Estimated by a model fitted to DFT

{"compound": "hexagonal MoSe2(0001) deposited on cubic BaS(100)", "method": "surrogate r2SCAN+rVV10", "work of separation W_sep [J m-2]": 0.35}
{"compound": "CsCl-type VTc(110) deposited on tetragonal Mn2Au(001)", "method": "surrogate r2SCAN+rVV10", "work of separation W_sep [J m-2]": 4.14}
{"compound": "orthorhombic WTe2(001) deposited on orthorhombic VB(010)", "method": "surrogate r2SCAN+rVV10", "work of separation W_sep [J m-2]": 1.98}
{"compound": "Cmcm Sr3Sn2O7(100) on R-3m CuAlO2(01-12)", "method": "surrogate r2SCAN+rVV10", "work of separation W_sep [J m-2]": 1.05}